Wherever a method is named below, the value is a machine-learned estimate of what it would give, not a calculation or measurement. Some random noise has been added.

Turning to Sn on Si's site next to interstitial Au in zinc-blende SiGe (F-43m, an ordered alloy), the surrogate HSE06 E$_{bind}$ (neutral pair from neutral constituents, energy released on pairing) amounts to about 0.0 eV.
Result for In on the Si sublattice at the interface of Si(111) with an overlayer of MoNi$_{4}$ (remark: an idealized interface), surrogate r2SCAN level, interface segregation energy (referenced to the dopant inside the semiconductor, negative if the best interface site attracts it): about -0.8 eV.
Surrogate r2SCAN puts the work of separation (relaxed, with the impurity staying on whichever surface gives the lower energy) for the Ir(111)/corundum-type In$_{2}$O$_{3}$(0001) junction incorporating an amount of Mg equivalent to 0.62 ML (remark: not checked against measurements) at about 2.12 J/m².
For the neutral-interstitial binding energy of a cluster of three N substituted next to a vacancy in silicon-I with one Ag atom in an interstitial position attached, surrogate HSE06 yields 3.5 eV.
